Surrogate-model predictions

alpha-quartz SiO2, one As atom in place of a host O atom adjacent to Sn at a site normally held by Si
functional: surrogate HSE06
binding energy of the complex formed via As_O(+2) + Sn_Si(0) → As_O–Sn_Si(+2): 1.83 eV

wurtzite AlN, Ge on Al's site next to interstitial Mn
functional: estimated HSE06
remark: shallow levels aren't counted
position of the 0/-1 level above the VBM: 4.43 eV